formula & symmetry & system & method & remark & result \\
\hline
Sr0.5Pb0.5HfO3/Ba0.5Pb0.5ZrO3 on KNbO3(001) & - & - & an ML model of a dielectric-dependent hybrid+SOC & this method failed a lab check & electron barrier from the first layer into the second 0.01 eV \\
Mo (molybdenum) & - & Au in dilute solid solution & ML-r²SCAN & - & heat of solution from its element 1.25 eV \\
hexagonal Bi$_2$CuHf$_6$ & P$\bar{6}$2m & - & ML-r²SCAN & - & plasma frequency 3.07 eV \\
tetragonal V$_2$ZrCaO$_8$ & I$\bar{4}$m2 & La replacing Ca & ML-r2SCAN with HSE06 band edges & further charges may be stable & transition level above valence band (+1/0) 3.53 eV \\
VPt$_3$/SiGe(100) & - & - & ML-r²SCAN & - & interface energy -0.59 J/m² \\
GaSb/In0.25Ga0.75Sb on InAs(110) & - & - & ML-HSE06+SOC & this method failed a lab check & hole barrier from the first layer into the second -0.12 eV \\
Hf$_{0.46}$Ge$_{0.33}$Si$_{0.15}$Sb$_{0.06}$ glass & - & - & ML-r2SCAN+rVV10 & a learned potential made the glass & Young's modulus 112 GPa \\
CuZn(110) on WO3(010) (monoclinic tungsten trioxide structure) & - & - & ML-r2SCAN+rVV10 with HSE06 band edges & - & electron barrier 0.02 eV \\
Mo$_5$Si$_3$/Ge(100) & - & - & ML-r²SCAN & - & interface energy 1.53 J/m² \\
(001)-oriented orthorhombic BaBiO$_4$Ga surface & Pnma & from the bulk band edges & ML-r²SCAN & - & ionization potential 5.36 eV \\
V2Ni3Rh4 & C2/m & - & ML-r²SCAN & - & formation energy -0.25 eV per atom \\
tin in palladium at 450 K & - & - & ML-r²SCAN & - & free energy of segregation to grain boundaries -0.27 eV \\
orthorhombic NiGeO$_3$ & Pmma & - & ML-HSE & - & electronic permittivity 3.53 \\
Pd$_3$Pb/Si(111) & - & - & ML-r²SCAN & - & interface energy -0.66 J/m² \\
tetragonal BeLa$_2$RaO$_5$ & I4/mcm & - & ML-r²SCAN & - & mean electron effective mass 1.12 electron masses \\
indium zinc gallium oxide glass (Zn/(In+Zn+Ga) = 0.29, Ga/(In+Zn+Ga) = 0.11) & - & - & ML-r2SCAN+rVV10 & a learned potential made the glass & formation energy -1.74 eV/atom \\
monoclinic Ag$_2$Ga$_3$Rb$_{11}$Se$_{15}$ & Cm & - & ML-r2SCAN+rVV10 & - & mean linear thermal expansion at 300 K 24.7 ppm/K \\
monoclinic KSbO$_4$H$_2$ & C2/m & - & ML-rev-vdW-DF2 & - & predicted band gap 2.94 eV \\
cubic InTlFr$_2$Br$_6$ & Fm$\bar{3}$m & - & ML-r2SCAN+rVV10 & - & hole mass 0.54 m_e \\
ML ZrSe$_2$/TiN(100) interface & - & - & ML-r2SCAN+rVV10 & - & unrelaxed work of separation 1.00 J/m² \\
SiO$_2$(01$\bar{1}$1) [P3$_2$21]/SiC(100) [F$\bar{4}$3m] heterojunction & - & - & ML-r2SCAN+rVV10 with HSE06 band edges & - & valence offset (film less substrate) -3.26 eV \\
PbZr deposited on a-Al$_2$O$_3$ & - & - & ML-r²SCAN & a learned potential made the glass; this method failed a lab check & effective work function 4.05 eV \\
triclinic Mg$_2$CoSe$_2$O$_6$Cl$_2$ & P$\bar{1}$ & - & ML-r2SCAN+U & - & shear modulus 27.2 GPa \\
(210)-oriented orthorhombic SnHfCo$_2$O$_6$ surface & Pna2$_1$ & - & ML-r²SCAN & - & surface energy 1.26 J/m² \\
Ni3Co4Ge & Im-3m & - & ML-r²SCAN & - & bulk modulus 203 GPa \\
(110)-oriented orthorhombic ZnMg$_2$O$_3$ surface & Cmc2$_1$ & - & ML-r²SCAN & - & surface energy 1.38 J/m² \\
Mg2Mn3O8 & R3m & - & ML-r2SCAN+U & - & hole mass 6.0 m_e \\
trigonal Ni$_3$Na$_2$O$_7$ & P$\bar{3}$m1 & - & ML-r2SCAN+U & without LO-TO splitting & highest zone-center phonon frequency 679 cm⁻¹ \\
Ta(100) [Im$\bar{3}$m] on top of SrCaSn(001) [Pnma] & - & - & ML-r2SCAN+rVV10 & this method failed a lab check & work of separation 1.72 J/m² \\
tetragonal Mg$_2$SrGe & P4/nmm & - & ML-r²SCAN & - & predicted band gap 0.00 eV \\
orthorhombic UCuBa$_2$S$_5$ & Cmc2$_1$ & Li replacing U, under the most favorable growth conditions for the defect & ML-r2SCAN+rVV10 with HSE06 band edges & further charges may be stable & formation energy with Fermi level in mid gap 1.49 eV \\
tetragonal Ru$_{14}$Pd$_3$Bi$_3$ & I4/mmm & - & ML-DFT-LDA & - & bulk modulus 151 GPa \\